Crystal & Symmetry & Theory & Estimated band gap [eV] \\
\hline
Sr8Ce7TiO24 & Pm-3m, No. 221 & ML-r2SCAN meta-GGA & 2.4 \\
Ti5Nb3N11 & Cm, No. 8 & ML-r2SCAN meta-GGA & 0.0 \\